{"compound": "Cu2Mn3V(AsO4)6", "space_group": "P1", "method": "ML-r²SCAN+U", "electron effective mass [m_e]": 6}
{"compound": "SbAlO3", "space_group": "R-3c", "method": "ML-DFT (r2SCAN)", "B0 [GPa]": 173}
{"compound": "a-Ge0.17Sb0.31Te0.52", "method": "ML-r²SCAN+rVV10", "remark": "a learned potential made the glass", "formation energy E_f [eV atom⁻¹]": 0.0}
{"compound": "Zn2Rh5", "space_group": "Cmmm", "system": "(151) surface", "method": "ML-DFT (r2SCAN)", "γ_surf [J/m2]": 1.9}